Surrogate-model predictions

Within ML-estimated r²SCAN+rVV10, the P4/mmm BaNb7O9 (001)/P2_1/m HfTe3 (001) interface is found to have a work of separation of 1.02 J/m².
Within ML-estimated r²SCAN+rVV10, an In (101) coating on IrO2 (101) (rutile type) (remark: this method has passed no lab check, and failed one on pairs that react) is found to have a work of separation of 2.32 J/m².
the R-3m CuAlO2 (01-12)/Pm-3m BaSnO3 (100) interface was studied in ML-estimated r²SCAN+rVV10, where its work of separation equals 2.01 J/m².
Within ML-estimated r²SCAN+rVV10, the Pna2_1 CdP2 (110)/Fm-3m CeO2 (110) interface is found to have a work of separation of 0.9 J/m².
Within ML-estimated r²SCAN+rVV10, the R-3c Ti2O3 (11-20)/Cmcm BaPd (010) interface is found to have a work of separation of 0.91 J/m².
Within ML-estimated r²SCAN+rVV10, the Pnnm PtGe2 (110)/F-43m AlSb (100) interface (remark: this method failed a lab check: work of separation) is found to have a work of separation of 1.26 J/m².
the P6/mmm YGa2 (10-11)/P6/mmm AlB2 (10-11) interface was studied in ML-estimated r²SCAN+rVV10, where its work of separation equals 1.87 J/m².
Ibam V6Si5(011) on Fd-3m LaRh2(110) was studied in ML-estimated r²SCAN+rVV10, where its work of separation equals 3.73 J/m².